Compound; Space group; Method; Predicted E_gap [eV]
SrCdGeSe4; Ama2, orthorhombic; ML-HSE06 hybrid DFT; 2.50
Ba7Re3B3I2F24; P2_1/c, monoclinic; ML-HSE06 hybrid DFT; 2.98
Cu4(NH3)(CN2)2; P63mc; ML-HSE06 hybrid DFT; 2.69
Ca6Y2Sn2S4O9; P422, tetragonal; ML-HSE06 hybrid DFT; 3.43
bismuth niobium oxide Bi2Nb5O4; I4/mmm, tetragonal; ML-HSE06 hybrid DFT; 0.00
PbAl2Se2S2; Cccm, orthorhombic; ML-G0W0 with spin-orbit coupling; 3.18
rubidium palladium oxide Rb2Pd4O9; C2/m, monoclinic; ML-DD-r²SCANH; 2.77
CsNa2AuS2; Pnnm; ML-DD-r²SCANH with spin-orbit coupling; 4.14